Estimates for ideal, clean interfaces

We ran estimated r2SCAN+rVV10 on PbSe (100) covered by KI (100) and found that its work of separation is 0.24 J/m². When PrH₂ (111) covered by Sn (101) is calculated with estimated r2SCAN+rVV10, the work of separation is 1.28 J/m². When SrY₂O₄ (001) covered by CsHgF₃ (100) is calculated with estimated r2SCAN+rVV10, the work of separation is 1.76 J/m². When Bi₂GeO₅ (100) covered by cubic La (100) is calculated with estimated r2SCAN+rVV10 (remark: this method failed a lab check: work of separation), the work of separation is 3.51 J/m². We ran estimated r2SCAN+rVV10 on Co₂FeAl (110) covered by In (101) and found that its work of separation is 2.15 J/m². When NbTe₂ (201̄) covered by Nb₃Sn (111) is calculated with estimated r2SCAN+rVV10, the work of separation is 2.1 J/m². When P-6m2 MoC(11-20) on Pnma PdGe(011) is calculated with estimated r2SCAN+rVV10, the work of separation is 2.52 J/m². When LaScO₃ (001) covered by Zr₅Al₃C (101̄0) is calculated with estimated r2SCAN+rVV10 (remark: this method failed a lab check: work of separation), the work of separation is 1.85 J/m².